Estimated by a model fitted to DFT

According to ML-r2SCAN+rVV10, MAX-phase Ti2GaN(10-11) with a L12 HfIr3(100) overlayer has a separation work of 4.6 J m⁻².

According to ML-r2SCAN+rVV10, tetragonal La2O2Te(103) with an orthorhombic NiGe(101) overlayer (remark: this method failed a lab check: work of separation) has a separation work of 1.1 J m⁻².

According to ML-r2SCAN+rVV10, Ir(111) on C-ended Ti3AlC(111) (antiperovskite structure) (remark: this method has passed no lab check, and failed one on pairs that react) has an ideal work of separation (W_sep) of 5.1 J m⁻².

At the ML-r2SCAN+rVV10 level, Sb(0001) on Li2O(110) (antifluorite structure) (remark: this method failed a lab check: a work of adhesion's change between two substrates) shows an ideal work of separation (W_sep) of 0.3 J m⁻².

According to ML-r2SCAN+rVV10, rhombohedral Pt3Te4(0001) with a cubic LuPd(111) overlayer has a separation work of 1.7 J m⁻².

At the ML-r2SCAN+rVV10 level, monoclinic Ga2Se3(010) with a cubic CdSe(110) overlayer shows a separation work of 0.5 J m⁻².

According to ML-r2SCAN+rVV10, β′-NbRu(101) with a hexagonal LaCu2(0001) overlayer has a separation work of 3.4 J m⁻².

At the ML-r2SCAN+rVV10 level, tetragonal ZrAl3(001) with a tetragonal Y2BiO2(001) overlayer shows a separation work of 2.4 J m⁻².